Surrogate-model predictions

estimated r2SCAN predicts that C migration by the interstitial mechanism in Si3N4 (P63/m) (β-phase, charge -2) has a hopping barrier for long-range diffusion of 1.01 eV.

ML-estimated HSE06 gives substitutional lanthanum on the gallium sublattice next to titanium in place of one gallium atom in zinc-blende GaP (F-43m) a E_B (neutral) of 0.16 eV.